Properties predicted by machine learning for materials that may not exist (not simulated directly).

formula & space group & functional & shear modulus [GPa] \\
\hline
Ba1 Mg1 Zn6 & P4/mmm, No. 123 & ML-r²SCAN & 21.5 \\